film of Ir(111) on LaAlO3(11−20) (rhombohedral perovskite type); ML-r²SCAN+rVV10 with HSE06 band edges; electron injection barrier 2.13 eV
a-Ta2O5-ZrO2-HfO2 (molar ratio 27.4:38.2:34.4); ML-r²SCAN+rVV10 (remark: a learned potential made the glass); ρ 7.60 g/cm³
K2RbNb3O9(11-1) slab [P21/c, no. 14], from the bulk band edges; ML-HSE06; IP 6.68 eV
C9H11BrN2O4 [P21, no. 4]; ML-HSE06; estimated band gap 4.08 eV
magnesium germanium nitride(101) slab [I-42d, no. 122], from the bulk band edges; ML-HSE06; IP 5.54 eV
Si1−xGex (x = 0.90625)–AlAs1−xSbx (x = 0.875) heterointerface grown on InP(001); ML-HSE06+SOC (remark: this method failed a lab check); conduction band offset Ec(second layer) − Ec(first layer) 0.54 eV
In0.625Al0.375As0.9375P0.0625–In0.0625Al0.9375As0.625P0.375 heterointerface grown on InP(001); ML-HSE06+SOC (remark: this method failed a lab check); valence band offset Ev(first layer) − Ev(second layer) 0.23 eV
ordered MgTe0.25S0.75 [P-43m, no. 215], migration of the Mg interstitial, ion charge: 2, path: the easiest; ML-r²SCAN+rVV10 on a learned potential's paths; migration barrier 0.84 eV
film of rock-salt LiF(100) on tetragonal FePd(100); ML-r²SCAN+rVV10 (remark: this method failed a lab check); interfacial work of separation 0.66 J m⁻²
Ca2PuO4 [Pbam, no. 55]; ML-HSE06; estimated band gap 3.22 eV
ordered RbYSe1.5S0.5(11-20) slab [P3m1, no. 156]; ML-r2SCAN; IP 4.54 eV
F-43m InP(110) on I4/mmm MoSi2(001); ML-r²SCAN+rVV10 (remark: this method failed a lab check); interfacial work of separation 1.51 J m⁻²